Q: What does ML-r2SCAN meta-GGA give for intermetallic Fe4AgCu5 [No. 123]?
A: The interband ε2 (0.5 eV) is 66.

Task: estimate the ML-r2SCAN meta-GGA result for the (10-14) facet of aluminum hafnium carbide Al4HfC4 [No. 186].
Answer: tensile surface stress averaged over directions 1.2 N/m